| formula | symmetry | functional | Poisson ratio |
|---|---|---|---|
| tetragonal AgNi4Zn3 | P4/mmm | ML-r2SCAN | 0.344 |
| orthorhombic VOsP2 | Pmc21 | ML-r2SCAN | 0.234 |
| HfPu5 | Cmmm | ML-r2SCAN | 0.218 |
| monoclinic Sc32SiSn20Sb3 | P21 | ML-r2SCAN | 0.238 |
| tetragonal MnZr4Cu3 | I4/mmm | ML-r2SCAN | 0.347 |
| AlGaTe3 | Cc | ML-r²SCAN+rVV10 | 0.240 |
| Y17Mg7Zr | C2 | ML-r2SCAN | 0.270 |
| tetragonal Pd2Ni | I4/mmm | ML-r2SCAN | 0.331 |
| VSbSe4 | C2/m | ML-r²SCAN+rVV10 | 0.243 |
| trigonal AgGe6Sb2S9 | P31m | ML-r2SCAN | 0.284 |
| orthorhombic KTl7Au8Br4F28 | Amm2 | ML-r²SCAN+rVV10 | 0.352 |
| rhombohedral Na8Pb3 | R-3m | ML-r2SCAN | 0.243 |
| RuCuZn6 | Cmmm | ML-r2SCAN | 0.344 |
| tetragonal YS2Al2 | I4/mmm | ML-r2SCAN | 0.328 |
| hexagonal Zr5ZnAl3 | P63/mcm | ML-r2SCAN | 0.247 |
| hexagonal Zr5PdBi3 | P63/mcm | ML-r2SCAN | 0.298 |
| orthorhombic NdIrHf2 | Cmcm | ML-r2SCAN | 0.343 |
| monoclinic Sr2GaSi | P21/m | ML-r2SCAN | 0.199 |
| Ti4MoNi3 | R-3m | ML-r2SCAN | 0.345 |
| tetragonal NbCrAl2 | P4/mmm | ML-r2SCAN | 0.256 |
| YMgSc3MnAl5 | P3m1 | ML-r2SCAN | 0.205 |
| Mo4VFe5 | P4/mmm | ML-r2SCAN | 0.297 |
| orthorhombic Zr3Rh4In | Pmma | ML-r2SCAN | 0.410 |
| monoclinic YAlIn2Se6 | Cc | ML-r²SCAN+rVV10 | 0.289 |
| Ba4MnS5 | I4 | ML-r²SCAN+rVV10 | 0.272 |
| orthorhombic PrRu4Si2 | Cmmm | ML-r2SCAN | 0.280 |
| rhombohedral BaNb2O3(AsO4)2 | R-3m | ML-r2SCAN | 0.243 |
| orthorhombic Li2Ga2GeSe6 | Fdd2 | ML-r²SCAN+rVV10 | 0.274 |
| hexagonal Tb4Zn8Co9Rh3 | P63 | ML-r2SCAN | 0.333 |
| tetragonal BaNiSiGe2 | I4mm | ML-r2SCAN | 0.241 |
| cubic Er4NiTl12 | Im-3m | ML-r2SCAN | 0.332 |
| HfVO4 | I41md | ML-r²SCAN+U | 0.303 |